Machine-learning estimates for known or invented materials (not first-principles results).

Pt4OF6 (P2_12_12_1, orthorhombic) by ML-r2SCAN meta-GGA -> hole DOS mass m_dh 6.4 m₀
Li3NbSe4 (Pna21) by ML-r2SCAN+rVV10 -> hole DOS mass m_dh 2.86 m₀
TlCeSe2 (R-3m) by ML-r2SCAN+rVV10 -> hole DOS mass m_dh 24.6 m₀
C10H5Cl2BO2 (P-1, triclinic) by ML-r2SCAN+rVV10 -> hole DOS mass m_dh 6.5 m₀
K3BAs2 (Amm2, orthorhombic) by ML-r2SCAN+rVV10 -> hole DOS mass m_dh 2.26 m₀
Se2OS4Cl10 (P-1) by ML-r2SCAN+rVV10 -> hole DOS mass m_dh 6.5 m₀
Dy2O2(SO4) (I-42m, tetragonal) by ML-r2SCAN meta-GGA -> hole DOS mass m_dh 9.0 m₀
C16H24CoKO10 (R3, rhombohedral) by ML-r2SCAN+rVV10 -> hole DOS mass m_dh 23.7 m₀